Machine-learning estimates, not calculations

ML-r2SCAN+rVV10 run on hexagonal NbSi₂(10-10) on an orthorhombic Nb₃B₄(001) substrate finished: work of separation = 4.14 J/m²
ML-r2SCAN+rVV10 run on Mg-terminated MgB₂(0001)–Os(0001) interface (remark: this method has passed no lab check, and failed one on pairs that react) finished: work of separation = 3.61 J/m²
ML-r2SCAN+rVV10 run on hexagonal Ti(0001) on a SiC(110) [F-43m] substrate (remark: this method failed a lab check: work of separation) finished: work of separation = 5.04 J/m²
ML-r2SCAN+rVV10 run on BeAl₂O₄(101)–Ga(010) interface (remark: this method failed a lab check: a work of adhesion's change between two substrates) finished: work of separation = 0.89 J/m²
ML-r2SCAN+rVV10 run on P63/mmc Be(0001) on Fm-3m Ir(100) finished: work of separation = 5.52 J/m²
ML-r2SCAN+rVV10 run on P4/mbm Mo3B2(201) on Pm-3m NbO(100) finished: work of separation = 4.29 J/m²
ML-r2SCAN+rVV10 run on Pm-3m PrCd(100) on Fm-3m YSb(100) finished: work of separation = 1.41 J/m²
ML-r2SCAN+rVV10 run on hexagonal Hf(10-10) on a rhombohedral RbHoS₂(10-14) substrate (remark: this method failed a lab check: work of separation) finished: work of separation = 1.54 J/m²
ML-r2SCAN+rVV10 run on I4/mmm In(101) on Fm-3m Co(100) finished: work of separation = 2.57 J/m²
ML-r2SCAN+rVV10 run on cubic ZrRh₃(100) on a cubic Pd₁₃Te₃(100) substrate finished: work of separation = 3.92 J/m²
ML-r2SCAN+rVV10 run on bcc K(110) on a cubic Y₂Ti₂O₇(110) substrate (remark: this method failed a lab check: work of separation) finished: work of separation = 0.86 J/m²
ML-r2SCAN+rVV10 run on trigonal Ti₆O(0001) on an orthorhombic PdSi(011) substrate finished: work of separation = 3.84 J/m²
ML-r2SCAN+rVV10 run on tetragonal HfSiS(001) on a hexagonal Nb₂AlC(0001) substrate finished: work of separation = 2.69 J/m²
ML-r2SCAN+rVV10 run on rhombohedral Ca₂PI(0001) on a rhombohedral KErTe₂(0001) substrate finished: work of separation = 0.23 J/m²
ML-r2SCAN+rVV10 run on tetragonal CoPt(001) on a cubic Ba₃SnO(110) substrate finished: work of separation = 1.3 J/m²
ML-r2SCAN+rVV10 run on cubic Fe(110) on an orthorhombic Sb₂Se₃(100) substrate (remark: this method failed a lab check: work of separation) finished: work of separation = 2.04 J/m²
ML-r2SCAN+rVV10 run on CsCl-type LiTl(110) on a tetragonal MoO₂(101) substrate finished: work of separation = 1.92 J/m²
ML-r2SCAN+rVV10 run on rhombohedral InF₃(0001) on a corundum-type Mg₄Nb₂O₉(0001) substrate finished: work of separation = 1.84 J/m²
ML-r2SCAN+rVV10 run on orthorhombic NiSi(001) on a zircon-type HfSiO₄(110) substrate (remark: this method failed a lab check: work of separation) finished: work of separation = 1.02 J/m²
ML-r2SCAN+rVV10 run on cubic HfW₂(100) on an anti-PbCl2-type Cs₂S(100) substrate (remark: this method failed a lab check: work of separation) finished: work of separation = 1.14 J/m²
ML-r2SCAN+rVV10 run on orthorhombic As₂O₅(100) on a hexagonal WSe₂(0001) substrate finished: work of separation = 0.51 J/m²
ML-r2SCAN+rVV10 run on Fm-3m Ag(100) on P63/mmc Zr(10-10) finished: work of separation = 2.69 J/m²
ML-r2SCAN+rVV10 run on MAX-phase V₂GaC(0001) on a hexagonal Ti(10-11) substrate finished: work of separation = 4.85 J/m²
ML-r2SCAN+rVV10 run on Fdd2 Y3Ge5(001) on F-43m AlAs(100) (remark: this method failed a lab check: work of separation) finished: work of separation = 2.03 J/m²
ML-r2SCAN+rVV10 run on cubic SrF₂(110) on a cubic CdS(100) substrate finished: work of separation = 0.69 J/m²
ML-r2SCAN+rVV10 run on tetragonal CoPt(001) on a cubic BN(110) substrate (remark: this method failed a lab check: work of separation) finished: work of separation = 2.5 J/m²
ML-r2SCAN+rVV10 run on hexagonal YB₂(10-11) on a monoclinic LaNbO₄(110) substrate (remark: this method failed a lab check: work of separation) finished: work of separation = 1.63 J/m²
ML-r2SCAN+rVV10 run on cubic NiMnSb(110) on a tetragonal SnF₄(001) substrate (remark: this method failed a lab check: work of separation) finished: work of separation = 1.03 J/m²
ML-r2SCAN+rVV10 run on Pmmn Ag3Sn(001) on Cmce LaOS(110) (remark: this method failed a lab check: work of separation) finished: work of separation = 0.71 J/m²
ML-r2SCAN+rVV10 run on Rh(111) on TiO2(100) (rutile structure) (remark: this method failed a lab check: a work of adhesion's change between two substrates) finished: work of separation = 1.14 J/m²
ML-r2SCAN+rVV10 run on cubic LaSb(100) on an α-Ti₃AlC₂(0001) substrate finished: work of separation = 2.34 J/m²
ML-r2SCAN+rVV10 run on α-W(100) on a B2 HoMg(100) substrate finished: work of separation = 3.53 J/m²